Estimates from a network trained on simulations for possibly hypothetical materials (not calculations):

When Zn2Sc2O5 [Pmma] is calculated with ML-r2SCAN, the predicted band gap is 2.5 eV.